All values below are estimates from a machine-learned model of what the named method would give, not calculations or measurements. Some random noise has been added.

With the ML-HSE06 functional, the binding energy (cost of moving the two defects far apart, all species neutral) for Ru at an interstitial site in the first coordination shell of Co occupying one W site in WS2 (P63/mmc) works out to about 2.02 eV.
With exchange and correlation described by ML-HSE06, the pair stabilization energy (energy saved by combining two neutral defects into a neutral complex) for TiO2 (P42/mnm) with an interstitial Sc atom sitting right next to the Ge-on-Ti substitution is 0.4 eV.
Next is a pair of adjacent defects in SrTiO3 comprising one P atom in place of a host Sr atom and the Cu interstitial (remark: all defects neutral), where ML-HSE06 puts the binding energy at about 2.7 eV.
With ML-HSE06, the pair binding energy for the C_O substitutional defect immediately neighbouring the C-on-Al substitution in α-Al2O3 (remark: all defects neutral) is about 6.6 eV.
In this work, the binding energy (drop in energy from two distant neutral defects to one neutral pair) for the first-neighbour pair formed by interstitial O and N at a site normally held by O in rock-salt MgO at the ML-HSE06 level is about 1.0 eV.
With exchange and correlation described by ML-HSE06, the binding energy (neutral pair relative to its separate neutral parts, positive if bound) for an empty As lattice site next to Au substituting for B in zinc-blende BAs is about 3.80 eV.
Going by ML-HSE06, the pair binding energy (neutral charge states, negative if unbound) for a defect pair in In0.5Ga0.5As, with In and Ga in alternate (001) planes (the real alloy is mostly random) with a single Sb atom replacing As next to a single Ti atom replacing Ga should be about 0.5 eV.
Result for a single Na interstitial and a single In atom replacing Si in adjacent positions in the Si3N4 (P63/m) lattice, ML-HSE06 level, binding energy (cost of moving the two defects far apart, all species neutral): 4.9 eV.
Modelling the nearest-neighbour pair of H substituting for O and interstitial Pd in Y2O3 with ML-HSE06, one finds that the neutral binding energy (referenced to the two isolated neutral defects, positive if pairing is favoured) is about 4.0 eV.
Within the ML-HSE06 approximation, the defect-pair binding energy (all species neutral, positive for attraction) for the nearest-neighbour configuration of the O-on-N substitution and the Pt interstitial in GaN (P63mc) takes the value 1.84 eV.
At the ML-HSE06 level, the neutral-state binding energy for the nearest-neighbour pair of the Cu-on-Al substitution and the Te-on-O substitution in α-Al2O3 is 2.5 eV.
When bulk 2H-WS2 containing As occupying one S site and the P-on-S substitution as nearest neighbours is treated with ML-HSE06, the association energy (energy released on pairing, with all species neutral) is 0.2 eV.
According to ML-HSE06, the complex binding energy (sum of the two neutral formation energies minus that of the neutral pair) for a complex of Ba substituting for Al and substitutional N on the As site at nearest-neighbour separation in AlAs (F-43m) equals about 1.62 eV.
